Surrogate-model predictions

Q: What does estimated HSE06 give for a complex of substitutional Si on the Ga site and the N vacancy at nearest-neighbour separation in wurtzite GaN?
A: The binding energy of the pair in charge state 0 is 0.29 eV.

Q: What does surrogate HSE06 give for In occupying one Zr site with one Sn atom in place of a host Zr atom as its nearest neighbour in monoclinic ZrO2 in P21/c?
A: The association energy for In_Zr(0) + Sn_Zr(0) → In_Zr–Sn_Zr(0) is 0.15 eV.

Q: What does ML-estimated HSE06 give for the W_Si-Li_i complex in diamond cubic Si in Fd-3m?
A: The binding energy (attraction positive) for W_Si(0) + Li_i(+1) → W_Si–Li_i(+1) is 0.33 eV.

Task: estimate the ML-HSE06 result for a single Zn vacancy adjacent to a single Mg atom replacing Zn in zinc-blende ZnS in F-43m.
Answer: binding energy associated with Mg_Zn(0) + v_Zn(+1) → Mg_Zn–v_Zn(+1) 0.19 eV

Task: estimate the ML-HSE06 result for the C_O-Ta_Ga pair in beta-Ga2O3 in C2/m (remark: shallow levels aren't counted).
Answer: ε(+6/+2) − E_V 1.67 eV

Q: What does surrogate HSE06 give for Mn replacing a Sn atom beside a Mg atom occupying a Sn site in litharge-type SnO?
A: The binding energy for all-neutral constituents is 0.25 eV.

Q: What does ML-predicted HSE06 give for a Cr_i interstitial beside tin substituting for carbon in 4H-SiC (remark: shallow levels aren't counted)?
A: The transition level above valence band (+1/0) is 2.43 eV.

Q: What does estimated HSE06 give for the Re_Mo-Li_i pair in molybdenite (MoS2) in P63/mmc?
A: The binding energy for Re_Mo(0) + Li_i(+1) → Re_Mo–Li_i(+1) is -0.11 eV.

Q: What does ML-predicted HSE06 give for the Be_Si-V_Si pair in α-quartz SiO2?
A: The binding energy (positive if they attract) (Be_Si(-2) + v_Si(0) → Be_Si–v_Si(-2)) is 1.24 eV.

Q: What does ML-estimated r2SCAN give for palladium migration by the interstitial mechanism in GeO2 in P3121 (α-quartz, charge +1)?
A: The activation energy for migration is 0.47 eV.

Task: estimate the ML-HSE06 result for Al on Hf's site next to Re on Zr's site in HfZrO4 in Pc (an ordered alloy).
Answer: defect-pair binding energy for Al_Hf(-1) + Re_Zr(-1) → Al_Hf–Re_Zr(-2) -0.01 eV

Q: What does ML-predicted HSE06 give for a complex of a F_O substitution and an In_Al substitution in theta-Al2O3?
A: The binding energy (positive if they attract) (F_O(+1) + In_Al(0) → F_O–In_Al(+1)) is 0.15 eV.

Task: estimate the ML-estimated HSE06 result for a Ge_W substitution beside a B atom occupying a W site in 2H-WS2.
Answer: energy gain upon B_W(0) + Ge_W(0) → B_W–Ge_W(0) 0.36 eV

Q: What does ML-estimated HSE06 give for Y at a site normally held by Ga and Ge occupying one Ga site on neighbouring sites in zinc-blende GaAs in F-43m?
A: The E_B (neutral) is 0.03 eV.

Q: What does ML-predicted HSE06 give for the Ag_Zn-Re_Zn complex in B4 ZnO (remark: shallow levels aren't counted)?
A: The transition level above valence band (+2/+1) is 1.59 eV.

Q: What does ML-predicted r2SCAN give for Sb migration by the vacancy mechanism in In2O3 in Ia-3 (bixbyite, on In's site, paired with a vacancy of In, charge -3)?
A: The diffusion barrier is 2.44 eV.

Q: What does estimated HSE06 give for the B_N-In_B complex in h-BN (remark: shallow levels aren't counted)?
A: The transition level above valence band (0/-1) is 3.42 eV.

Q: What does ML-estimated HSE06 give for Ba on Si's site next to interstitial C in hafnon (HfSiO4)?
A: The complex binding energy for total charge -4 is -0.91 eV.

Task: estimate the surrogate HSE06 result for N substituting for C paired with one Cd atom in place of a host C atom at nearest-neighbour distance in C in Fd-3m.
Answer: pair binding energy for a Fermi level at the conduction band's bottom 2.15 eV

Q: What does ML-r2SCAN give for Hf interstitial [0] in Y2O3 (bixbyite)?
A: The migration barrier is 1.74 eV.

Q: What does ML-estimated HSE06 give for the Li_Cd-Li_i complex in zinc-blende CdTe?
A: The binding energy (positive if they attract) (Li_Cd(-1) + Li_i(+1) → Li_Cd–Li_i(0)) is 0.48 eV.

Task: estimate the ML-HSE06 result for one Cu atom in an interstitial position next to an interstitial N atom in monoclinic HfO2.
Answer: binding energy (positive if they attract) (Fermi level at the host's own trapped hole's level) -1.42 eV

Q: What does estimated HSE06 give for I on N's site next to Mn on Al's site in wurtzite AlN?
A: The energy released by the reaction I_N(+2) + Mn_Al(-1) → I_N–Mn_Al(+1) is 1.78 eV.

Task: estimate the surrogate HSE06 result for Fe on In's site next to interstitial Be in In0.5Ga0.5As, with In and Ga in alternate (001) planes (the real alloy is mostly random).
Answer: pair binding energy at total charge +1 1.02 eV

Q: What does ML-HSE06 give for Te at a site normally held by As and a single B vacancy side by side in c-BAs (remark: shallow levels aren't counted)?
A: The transition level below conduction band (-1/-2) is 0.66 eV.

Q: What does ML-predicted HSE06 give for interstitial chromium beside an extra, interstitial carbon atom in β-Si3N4 (remark: shallow levels aren't counted)?
A: The thermodynamic +2/+1 level above the valence band is 1.29 eV.

Task: estimate the estimated HSE06 result for interstitial P adjacent to the Zr-on-In substitution in zinc-blende InP (remark: shallow levels aren't counted).
Answer: energy of the +1/0 transition above the valence band top 0.68 eV

Q: What does ML-r2SCAN give for Ta-site Sc with an adjacent Ta vacancy in WC-type TaN?
A: The hopping barrier for long-range diffusion is 3.71 eV.

Task: estimate the estimated HSE06 result for a C atom at an interstitial site beside La at a Si site in zircon, ZrSiO4.
Answer: binding energy evaluated at the valence band's top 0.12 eV

Q: What does ML-predicted HSE06 give for Zn on the Sr site beside In substituting for Ti in antiferrodistortive SrTiO3 (remark: shallow levels aren't counted)?
A: The -1/-3 thermodynamic level (from VBM) is 3.37 eV.

Q: What does estimated HSE06 give for the N_O-Sr_Ti complex in anatase TiO2 in I41/amd (remark: shallow levels aren't counted)?
A: The ε(+5/+3) referenced to the valence band edge is 1.74 eV.

Task: estimate the ML-estimated HSE06 result for the Cl_Te-Mn_i complex in ZnTe in F-43m (remark: shallow levels aren't counted).
Answer: (+1/0) level measured from the valence band maximum 1.38 eV